ZnMnSSe (space group R3m) by ML-r²SCAN+rVV10 and HSE06 => elastic modulus c13 45 GPa
Ga0.25Al0.75N/In0.0625Al0.3125Ga0.625N heterostructure grown on GaN(0001) by ML-HSE06 with spin–orbit coupling => predicted band gap Eg of Al0.75Ga0.25N 4.49 eV